- SmTcGe (space group P4/nmm), (102) surface: ML-RPBE adsorption energy of C by RPBE 1.50 eV
- CaH2(001) [Pnma]/WS2(0001) [P63/mmc] heterojunction: ML-r2SCAN+rVV10 with HSE06 band edges valence offset (film less substrate) 0.14 eV